ML-r²SCAN, quasi-harmonic to first order predicts that rhombohedral Ga₂Ti₅C₃ (R3̄m, No. 166) has an αV/3 at 300 K (r2SCAN) of 7.1 10⁻⁶/K.
ML-r²SCAN, quasi-harmonic to first order predicts that Ba4Mg3Si20 (Pm-3n) has an αV/3 at 300 K (r2SCAN) of 10.8 10⁻⁶/K.